Output of a DFT surrogate for real and hypothetical materials.

[ML-r2SCAN+rVV10 with HSE06 band edges] Ir(111)–single-layer PdSe2 interface (remark: this method failed a lab check): electron barrier = 1.1 eV